{"compound": "RuAl(110) on GeO2(0001) (quartz structure)", "method": "ML-r2SCAN+rVV10 with HSE06 band edges", "n-type SBH [eV]": 0.5}
{"compound": "hexagonal Mg3BSb3", "space_group": "P6_3/m, No. 176", "method": "ML-r2SCAN+rVV10, quasi-harmonic to first order", "average linear CTE at 300 K (r2SCAN) [ppm/K]": 13}
{"compound": "tetragonal Sc2PIr5", "space_group": "I4/mcm, No. 140", "method": "ML-r²SCAN", "formation energy from the elements [eV atom⁻¹]": -0.9}
{"compound": "ErPt2 on CdZnTe2(001)", "method": "ML-r²SCAN", "interface energy [J m-2]": 0.4}
{"compound": "Ti2Pd/GaSb(001) contact", "method": "ML-r²SCAN", "interface energy [J m-2]": 0.4}
{"compound": "bcc Ni", "system": "Ca in dilute solid solution", "method": "ML-r²SCAN", "dissolution energy from the elemental solute [eV]": 1.8}
{"compound": "CrHfTiO7", "space_group": "P-3", "method": "ML-r²SCAN", "electronic dielectric constant": 4.6}
{"compound": "rhombohedral Be3B6Te4S8", "space_group": "R3m, No. 160", "method": "ML-r2SCAN+rVV10", "estimated Eg [eV]": 1.5}